Estimates, from a fitted model

# ML-estimated band gap [eV]; ML-estimated volume per atom [Å³]; ML-estimated heat conductivity [W m⁻¹ K⁻¹]; ML-estimated static dielectric constant; ML-estimated modulus of compression [GPa]
Mn₂P₃I: 0.96 19.2 4.2 16.1 49.2
Mn₁.₆Cd₂.₄Sb₂I₃: 1.80 32 0.9 13.1 26.1
Ba3Tm2H2Se5: 2.08 26 1.3 14.2 46.8
Li₂BaMnV₂O₇.₅S₀.₅: 1.87 12.9 1.7 11.8 73
CuBiW₀.₀₅Te₀.₉₅O: 0.40 19.5 0.9 79 72
BaCd0.1Mn1.9As2: 0.82 24 2.0 21.4 45.7
Pr0.03Ce0.97NbO4: 3.26 13.6 2.5 20.8 124
V₁.₉Nb₀.₁Te₂O₉: 2.17 13.5 1.8 24.7 48.3